Bi(0001) on an andalusite-structured Al2SiO5(001) substrate by ML-r2SCAN+rVV10 (remark: this method failed a lab check) → ideal work of separation (W_sep) 0.37 J/m^2
Al3Sc(111) on a lithium niobate-structured LiTaO3(11−20) substrate by ML-r2SCAN+rVV10 (remark: this method failed a lab check) → ideal work of separation (W_sep) 1.46 J/m^2
Re(0001) on a TiSi2(010) (C54 type) substrate by ML-r2SCAN+rVV10 (remark: this method failed a lab check) → ideal work of separation (W_sep) 4.31 J/m^2
Bi(0001) on ZrO2(101) (tetragonal zirconia structure) by ML-r2SCAN+rVV10 (remark: this method failed a lab check) → ideal work of separation (W_sep) 0.34 J/m^2